Surrogate-model predictions

Task: estimate the surrogate HSE06 result for the +2 state of Pd in interstitial configuration in La2O3 [P-3m1] (hexagonal).
Answer: kinetic barrier to long-range diffusion 1.58 eV

Q: What does ML-estimated HSE06 give for As-site I with an adjacent As vacancy [+1] in GaAs [F-43m] (zinc-blende)?
A: The migration barrier is 2.95 eV.

Q: What does surrogate HSE06 give for interstitially diffusing Ta with charge +1 in InGaZnO4 (ordered crystalline)?
A: The hopping barrier for long-range diffusion is 1.04 eV.

Task: estimate the ML-estimated r2SCAN result for Se_i in charge state +2 in HfO2 [P21/c] (monoclinic).
Answer: migration barrier 2.71 eV

Task: estimate the ML-HSE06 result for interstitial Sn diffusion in ZnS [F-43m] (zinc-blende, charge +4).
Answer: migration barrier 1.84 eV

Q: What does estimated r2SCAN give for arsenic migration by the interstitial mechanism in GeO2 [P42/mnm] (rutile, charge +5)?
A: The migration barrier is 1.32 eV.

Q: What does ML-HSE06 give for migration of interstitial Nb in SiC [F-43m] (3C, charge 0)?
A: The rate-limiting migration barrier is 1.9 eV.

Task: estimate the surrogate r2SCAN result for Si atom at an interstitial site [+2] in ZnTe [F-43m] (zinc-blende).
Answer: hopping barrier for long-range diffusion 0.74 eV

Q: What does surrogate r2SCAN give for interstitial Sb diffusion in YOF [R-3m] (rhombohedral, charge +3)?
A: The migration enthalpy is 2.04 eV.

Q: What does ML-r2SCAN give for Pd migration by the interstitial mechanism in SiGe [F-43m] (ordered zinc-blende, charge +1)?
A: The activation energy for migration is 0.32 eV.

Task: estimate the surrogate r2SCAN result for Te_O–V_O pair carrying total charge +2 in SnO2 [P42/mnm] (rutile).
Answer: energy barrier for diffusion (excluding formation) 2.68 eV

Task: estimate the ML-predicted HSE06 result for diffusing N interstitials, q = +3 in ZnO (wurtzite).
Answer: migration energy 1.46 eV

Task: estimate the ML-estimated r2SCAN result for Ta atom at an interstitial site [+2] in β-Ga2O3.
Answer: migration barrier 1.24 eV

Q: What does ML-estimated r2SCAN give for Zr in interstitial configuration in charge state +2 in GaP (zinc-blende)?
A: The hopping barrier for long-range diffusion is 1.71 eV.

Q: What does estimated r2SCAN give for mobile interstitial Cu with charge +2 in Y2O3 [Ia-3] (bixbyite)?
A: The kinetic barrier to long-range diffusion is 0.83 eV.

Task: estimate the ML-HSE06 result for Zr_int with charge +1 in silicon.
Answer: energy barrier for diffusion (excluding formation) 2.3 eV

Task: estimate the ML-r2SCAN result for diffusing Pt interstitials with charge +2 in ZrSiO4 [I41/amd] (zircon-type).
Answer: activation energy for migration 1.06 eV

Task: estimate the ML-predicted r2SCAN result for mobile interstitial Sb carrying total charge +3 in MoS2 [P63/mmc] (bulk 2H).
Answer: migration enthalpy 1.4 eV

Task: estimate the ML-predicted HSE06 result for interstitial In carrying total charge +1 in TiO2 (rutile).
Answer: migration barrier 1.23 eV

Task: estimate the estimated r2SCAN result for P(O) diffusing via V(O) in charge state -1 in rock-salt MgO.
Answer: diffusion barrier 4.94 eV

Q: What does estimated HSE06 give for Te_O bound to a nearest-neighbour O vacancy [+2] in tetragonal ZrO2?
A: The diffusion barrier is 2.24 eV.

Task: estimate the ML-estimated r2SCAN result for Si migration by the vacancy mechanism in Co [P63/mmc] (hcp, on Co's site, paired with a vacancy of Co).
Answer: migration energy 0.78 eV

Q: What does ML-predicted HSE06 give for vacancy-assisted C on O sites (with V_O) with charge 0 in SnO [P4/nmm] (tetragonal)?
A: The rate-limiting migration barrier is 1.57 eV.

Q: What does ML-predicted r2SCAN give for interstitial Ba diffusion in SrTiO3 [I4/mcm] (tetragonal, charge +2)?
A: The migration energy is 1.57 eV.